Output of a DFT surrogate for known or invented materials

orthorhombic NaCaAsO₄ (Cmcm) / ML-DFT-r2SCAN / effective hole mass: 3.14 m₀
rhombohedral Np₃BiK₄O₈ (R-3m) / ML-r2SCAN+rVV10 / effective hole mass: 4.5 m₀
Ca3Co2Si3O12 (I41/a) / ML-r2SCAN+U / effective hole mass: 15.1 m₀
monoclinic CrScCl₆ (C2) / ML-r2SCAN+U+rVV10 / effective hole mass: 3.9 m₀
monoclinic LaInP₂O₈ (P2₁/m) / ML-DFT-r2SCAN / effective hole mass: 3.6 m₀
tetragonal Sn₁₆ZnMg₁₅P₃₂ (I-4) / ML-DFT-r2SCAN / effective hole mass: 0.84 m₀
LiTlF4 (Cmmm) / ML-DFT-r2SCAN / effective hole mass: 3.16 m₀
Sr2AsH (P4/nmm) / ML-r2SCAN+rVV10, without spin-orbit coupling, averaged at 300 K, over all directions / average hole effective mass: 0.68 m₀
Fr7RbMo4O8F16 (C2) / ML-DFT-r2SCAN / effective hole mass: 29.8 m₀
rhombohedral MgHf₂Sr₅Se₄N₄ (R-3m) / ML-r2SCAN+rVV10 / effective hole mass: 0.65 m₀
La3HoTe6 (Pnnm) / ML-r2SCAN+rVV10 / effective hole mass: 0.47 m₀
triclinic Ni₂AgSeO₆ (P1) / ML-r2SCAN+U / effective hole mass: 3.9 m₀
rhombohedral HfMgI₃Cl₃ (R3) / ML-r2SCAN+rVV10 / effective hole mass: 1.71 m₀
orthorhombic VCs₂Cl₆ (Immm) / ML-r2SCAN+U+rVV10 / effective hole mass: 4.7 m₀
BaSrCoBiO5 (Cm) / ML-r2SCAN+U / effective hole mass: 1.51 m₀
monoclinic W₂NdLiS₈ (C2/m) / ML-DFT-r2SCAN / effective hole mass: 1.22 m₀
perovskite NiNaF₃ / ML-r2SCAN+U / effective hole mass: 7.9 m₀
ZrMo2Se5O3 (Cm) / ML-r2SCAN+rVV10 / effective hole mass: 0.91 m₀
triclinic C₁₈H₁₄O₂S₂ (P-1) / ML-r2SCAN+rVV10 / effective hole mass: 5.3 m₀
Rb2CTeSe (F222) / ML-r2SCAN+rVV10 / effective hole mass: 2.05 m₀
orthorhombic PbNaF₃ (Pna2₁) / ML-DFT-r2SCAN / effective hole mass: 4.1 m₀
monoclinic Be₂N₃H₃Y₂F₄ (C2/c) / ML-HSE06 with spin-orbit coupling where it matters, averaged at 300 K, over all directions / average effective mass of holes with the HSE06 hybrid functional: 1.64 m₀
K2HfRuF10 (Cmme) / ML-DFT-r2SCAN / effective hole mass: 29.4 m₀
Na2MnTeO6 (R3) / ML-r2SCAN+U / effective hole mass: 14.5 m₀
GaAlS3 (R3m) / ML-DFT-r2SCAN / effective hole mass: 1.20 m₀
tetragonal H₂₄C₁₆I₂N₂O₁₁ (I4/mmm) / ML-DFT-r2SCAN / effective hole mass: 6.0 m₀
orthorhombic Mo₂BeO₄ (Ima2) / ML-DFT-r2SCAN / effective hole mass: 3.7 m₀
rhombohedral LiRhC₂S₆ (R-3) / ML-DFT-r2SCAN / effective hole mass: 1.71 m₀
orthorhombic Al₆SrGeO₁₂ (Pnma) / ML-r2SCAN, without spin-orbit coupling, averaged at 300 K, over all directions / average hole effective mass: 6.0 m₀
Li2HfF6 (P-31m) / ML-DFT-r2SCAN / effective hole mass: 6.2 m₀
trigonal FeCrV₂Ti₂O₁₁ (P31c) / ML-r2SCAN+U / effective hole mass: 10.9 m₀
LiCdPSe4 (Pnma) / ML-DFT-r2SCAN / effective hole mass: 0.98 m₀